Crystal	Space group	System	Theory	Remark	Result
Mg2Ge(110) [Fm-3m]/Na2PtO2(001) [Immm] interface, lattice match 2	-	-	ML-r2SCAN+rVV10 with HSE06 band edges	-	VBM of Mg2Ge relative to Na2PtO2 1.7 eV
Sr2MnInO5 (strontium manganese indium oxide)	Cmc21, orthorhombic	-	ML-r²SCAN	-	compression modulus 99 GPa
Be2Si2As3P	C2	O on P's site	ML-HSE06	further charges may be stable	(+/0) defect level above the top of the valence band 0.8 eV
In0.125Ga0.875As0.0625P0.9375–Al0.75Ga0.25P heterointerface, (110) orientation, at the in-plane lattice constant of AlAs0.25P0.75	-	-	ML-HSE06 + SOC	this method failed a lab check	VBM of In0.125Ga0.875As0.0625P0.9375 relative to Al0.75Ga0.25P 0.5 eV